Surrogate-model predictions

1. silicon, nearest-neighbour configuration of Mg at a site normally held by Si and Sb on the Si sublattice: ML-HSE06 reaction energy gain for Mg_Si(-1) + Sb_Si(+1) → Mg_Si–Sb_Si(0) 0.91 eV